Ga24FeIn7N32 [P1] | ML-r2SCAN | site magnetic moment (max.): 3.53 μB
strontium gadolinium silver telluride SrGdAgTe₃ [Cmcm] | ML-r2SCAN+rVV10 | site magnetic moment (max.): 7.1 μB
Fe3 Pd8 Ru3 Ta4 Zr1 [P4/nmm] | ML-r2SCAN | site magnetic moment (max.): 2.96 μB
sodium zirconium iron arsenide NaZr₆Fe₁₃As₂₄ [P3̄m1] | ML-r2SCAN | site magnetic moment (max.): 2.57 μB